Neural-network predictions for known or invented materials (not simulated directly):

Calculations on interstitial Li in Tl3GeNF10 [I212121] (in the growth that favours it most) with ML-r²SCAN with HSE06 band edges (remark: further charges may be stable) yield a formation energy ΔEf with the Fermi level at the center of the bandgap of 0.4 eV.